Estimated by a model fitted to DFT

| Crystal | Functional | Remark | W_sep [J m-2] |
|---|---|---|---|
| CrB(021) (Cmcm) deposited on TiSi(210) (Pnma) | ML-r²SCAN+rVV10 | - | 4.51 |
| Ba(110)/IrO2(100) (rutile structure) | ML-r²SCAN+rVV10 | this method has passed no lab check, and failed one on pairs that react | 3.51 |